{"compound": "Ag₂Si₃O₈", "space_group": "No. 12", "method": "ML-r²SCAN", "vibrational free energy at 1000 K [meV/atom]": -151}
{"compound": "Li₂AlBS₄", "space_group": "No. 82", "method": "ML-r²SCAN0", "estimated minimum direct band gap [eV]": 5.1}
{"compound": "NbCr₂FeNi₂O₈", "space_group": "No. 65", "method": "ML-r²SCAN", "energy change from FM to the most stable non-FM ordering [meV per magnetic atom]": -65}
{"compound": "MgZr₂Pd₃", "space_group": "No. 164", "method": "ML-r²SCAN+rVV10", "ρ_0λ along the best axis [×10⁻¹⁶ Ω m²]": 14}
{"compound": "Na2PtO2", "space_group": "Immm", "method": "ML-r²SCAN", "ε_ionic": 3.8}
{"compound": "LaMgO₂(O₂)", "space_group": "No. 2", "method": "ML-r²SCAN+U", "longitudinal speed of sound [km s⁻¹]": 5.7}
{"compound": "Y₂ThRu₂", "space_group": "No. 15", "method": "ML-r²SCAN", "absorptive part of the interband relative permittivity at 1.5 eV": 26}
{"compound": "InₓGa₁₋ₓAs (x = 0.625)/InP, coherently strained to (001)-oriented In₀.₁₂₅Al₀.₈₇₅Sb", "method": "ML-HSE06+SOC", "estimated energy gap of InP [eV]": 0.7}